Output of a DFT surrogate for known or invented materials:

ML-r2SCAN+rVV10 gives CdZrSe3 (P2_1/m) a widest phonon gap of 0 cm-1.
ML-DFT (r2SCAN) predicts that Rb2PdO2 (P6_3) has a widest phonon gap of 166 cm-1.